{"formula": "F12 In1 Li4 Sc1 V2", "sg": "C2, #5", "xc": "ML-r2SCAN+U+rVV10", "remark": "without LO-TO splitting", "highest optical phonon frequency at Γ [cm⁻¹]": 548}
{"formula": "Cl5 Sr2 Tl1", "sg": "P21/c, #14", "xc": "ML-r2SCAN+rVV10", "remark": "without LO-TO splitting", "highest optical phonon frequency at Γ [cm⁻¹]": 220}
{"formula": "Sn6Cr7Ge16", "sg": "Fm-3m", "xc": "ML-DFT (r2SCAN)", "remark": "without LO-TO splitting", "highest optical phonon frequency at Γ [cm⁻¹]": 269}
{"formula": "Fe1 O3 Rh1", "sg": "C2/m, #12", "xc": "ML-r2SCAN+U", "remark": "without LO-TO splitting", "highest optical phonon frequency at Γ [cm⁻¹]": 676}
{"formula": "Hf3 O10 Si1 Zr1", "sg": "P-3, #147", "xc": "ML-r2SCAN+rVV10", "remark": "without LO-TO splitting", "highest optical phonon frequency at Γ [cm⁻¹]": 882}
{"formula": "Au2 Cr1", "sg": "Fddd, #70", "xc": "ML-DFT (r2SCAN)", "remark": "without LO-TO splitting", "highest optical phonon frequency at Γ [cm⁻¹]": 204}
{"formula": "Cs1 Cu1 Se4", "sg": "P212121, #19", "xc": "ML-DFT (r2SCAN)", "remark": "without LO-TO splitting", "highest optical phonon frequency at Γ [cm⁻¹]": 257}
{"formula": "O5 Pd1 Sr1 Y2", "sg": "P4/mbm, #127", "xc": "ML-DFT (r2SCAN)", "remark": "without LO-TO splitting", "highest optical phonon frequency at Γ [cm⁻¹]": 715}
{"formula": "BaTeO4", "sg": "I41/a", "xc": "ML-DFT (r2SCAN)", "remark": "without LO-TO splitting", "highest optical phonon frequency at Γ [cm⁻¹]": 797}
{"formula": "F6 Fe1 Ga1", "sg": "Cmc21, #36", "xc": "ML-r2SCAN+U+rVV10", "remark": "without LO-TO splitting", "highest optical phonon frequency at Γ [cm⁻¹]": 665}
{"formula": "MnIn2SnO6", "sg": "R3", "xc": "ML-PBEsol+U", "remark": "without LO-TO splitting", "highest optical phonon frequency at Γ [cm⁻¹]": 616}
{"formula": "F4 Hg1 Li1 Na1", "sg": "I-4, #82", "xc": "ML-DFT (r2SCAN)", "remark": "without LO-TO splitting", "highest optical phonon frequency at Γ [cm⁻¹]": 480}
{"formula": "Al2 F12 In4 Np3", "sg": "P-1, #2", "xc": "ML-r2SCAN+rVV10", "remark": "without LO-TO splitting", "highest optical phonon frequency at Γ [cm⁻¹]": 544}
{"formula": "Cs2CdSi4O14·2H2O", "sg": "P-1", "xc": "ML-DFT (r2SCAN)", "remark": "without LO-TO splitting", "highest optical phonon frequency at Γ [cm⁻¹]": 3475}
{"formula": "As1 Cu1 S1 Sb1", "sg": "P4/mmm, #123", "xc": "ML-hybrid DFT (HSE06)", "remark": "without LO-TO splitting", "highest optical phonon frequency at Γ [cm⁻¹]": 249}
{"formula": "Pr3Gd2Sc3Ge2O19", "sg": "C2", "xc": "ML-hybrid DFT (HSE06)", "remark": "without LO-TO splitting", "highest optical phonon frequency at Γ [cm⁻¹]": 878}
{"formula": "Ce1 O8 Sr6", "sg": "Fm-3m, #225", "xc": "ML-hybrid DFT (HSE06)", "remark": "without LO-TO splitting", "highest optical phonon frequency at Γ [cm⁻¹]": 526}
{"formula": "Hf1 Lu2 Mg1 O6", "sg": "P21/c, #14", "xc": "ML-DFT (r2SCAN)", "remark": "without LO-TO splitting", "highest optical phonon frequency at Γ [cm⁻¹]": 696}
{"formula": "Ag1 In1 Mn2 S4", "sg": "I-42m, #121", "xc": "ML-DFT (r2SCAN)", "remark": "without LO-TO splitting", "highest optical phonon frequency at Γ [cm⁻¹]": 317}
{"formula": "Fe2VO3(PO4)", "sg": "Cm", "xc": "ML-r2SCAN+U", "remark": "without LO-TO splitting", "highest optical phonon frequency at Γ [cm⁻¹]": 1065}
{"formula": "Br1 Cr2 F1 O8 Se2", "sg": "Imm2, #44", "xc": "ML-r2SCAN+U", "remark": "without LO-TO splitting", "highest optical phonon frequency at Γ [cm⁻¹]": 915}
{"formula": "Ge1 Si3 Sr4", "sg": "Pmm2, #25", "xc": "ML-DFT (r2SCAN)", "remark": "without LO-TO splitting", "highest optical phonon frequency at Γ [cm⁻¹]": 330}
{"formula": "Al1 Li1 O4 Ti1", "sg": "P4122, #91", "xc": "ML-DFT (r2SCAN)", "remark": "without LO-TO splitting", "highest optical phonon frequency at Γ [cm⁻¹]": 794}
{"formula": "Ba4 Hf1 O20 Si4 Ti3", "sg": "P-1, #2", "xc": "ML-PBE0", "remark": "without LO-TO splitting", "highest optical phonon frequency at Γ [cm⁻¹]": 1052}
{"formula": "Ga1 I4 Li1", "sg": "I-4, #82", "xc": "ML-r2SCAN+rVV10", "remark": "without LO-TO splitting", "highest optical phonon frequency at Γ [cm⁻¹]": 286}
{"formula": "Cd5 Hg1 Mg1 Se7", "sg": "P63/mmc, #194", "xc": "ML-r2SCAN+rVV10", "remark": "without LO-TO splitting", "highest optical phonon frequency at Γ [cm⁻¹]": 270}
{"formula": "O14 Sr5 Y6", "sg": "P21/c, #14", "xc": "ML-DFT (r2SCAN)", "remark": "without LO-TO splitting", "highest optical phonon frequency at Γ [cm⁻¹]": 637}
{"formula": "Br6 Na2 Te1", "sg": "P21/c, #14", "xc": "ML-r2SCAN+rVV10", "remark": "without LO-TO splitting", "highest optical phonon frequency at Γ [cm⁻¹]": 211}
{"formula": "O3 Sr1 Th1", "sg": "Pnma, #62", "xc": "ML-DFT (r2SCAN)", "remark": "without LO-TO splitting", "highest optical phonon frequency at Γ [cm⁻¹]": 646}
{"formula": "B1 Na3 O8 P2", "sg": "Pmna, #53", "xc": "ML-DFT (r2SCAN)", "remark": "without LO-TO splitting", "highest optical phonon frequency at Γ [cm⁻¹]": 1297}
{"formula": "Cu3InO3", "sg": "I4132", "xc": "ML-DFT (r2SCAN)", "remark": "without LO-TO splitting", "highest optical phonon frequency at Γ [cm⁻¹]": 651}
{"formula": "F6 Ni1 Ti1", "sg": "R-3, #148", "xc": "ML-DFT (r2SCAN)", "remark": "without LO-TO splitting", "highest optical phonon frequency at Γ [cm⁻¹]": 648}